Ba₂₀Tl₇Co₆O₃₇F₈ [P1̄, #2] | ML-r²SCAN+U | effective mass of a hole (m*_h): 5 m0
InₓGa₁₋ₓAs (x = 0.5)/AlₓGa₁₋ₓAs (x = 0.875) heterojunction, pseudomorphic on InP(001) | ML-HSE06 + spin-orbit coupling (remark: this method failed a lab check) | electron barrier from In₀.₅Ga₀.₅As into Al₀.₈₇₅Ga₀.₁₂₅As: 0.6 eV
Fe3Mg2Te [P-3m1], (10-10) surface | ML-DFT-r2SCAN | vacuum work function: 3.7 eV
Mg2HgZnS4 [I-42m] | ML-DFT-r2SCAN | electron effective mass: 0.24 m0
LiIn2AlSb2Te2 [P-4m2], (112) surface | ML-r²SCAN+rVV10 | surface formation energy: 0.5 J m⁻²
V₃Bi₄RuO₁₆ [Pbam, #55], (110) surface | ML-DFT-r2SCAN | surface formation energy: 0.5 J m⁻²
glassy Zr₀.₇Ca₀.₃O₁.₁₉₅N₀.₃₃₇ | ML-DFT-r2SCAN (remark: a learned potential made the glass) | ε(0): 22
KAgIrF₆ [P312, #149], (0001) surface, from the bulk band edges | ML-DFT-HSE06 | ionization potential (IP): 6.3 eV
Sr₃CaMn₂W₂Se₁₂ [Cmc2₁, #36] | ML-r²SCAN+U | effective mass of a hole (m*_h): 3 m0
P63/mmc InGaO3(11-20) on P42/mnm ZnF2(100), fit 2 | ML-r²SCAN+rVV10 (remark: this method failed a lab check) | work of separation: 1.1 J m⁻²
LuBeGaO₄ [R3m, #160], (0001) surface | ML-r²SCAN+U | ionization potential (IP): 6.5 eV
glassy Ge₁₄Sb₂₂S₆₄ | an ML model of a learned potential | dens.: 3.3 g/cm³